Estimates for ideal, clean interfaces

* Pna21 ZnGeN2(010) on R-3 MnTiO3(01-12): ML-estimated r2SCAN+rVV10 work of separation 2.66 J m-2
* P-3m1 Ta2C(10-10) on P2/c ScTaO4(010): ML-estimated r2SCAN+rVV10 (remark: this method failed a lab check: work of separation) work of separation 2.42 J m-2
* Pm-3m Ni3Si(100) on Pm-3m CsPbF3(100): ML-estimated r2SCAN+rVV10 (remark: this method failed a lab check: work of separation) work of separation 0.87 J m-2
* ZnSe(110)/Mg₂Si(111): ML-estimated r2SCAN+rVV10 work of separation 0.62 J m-2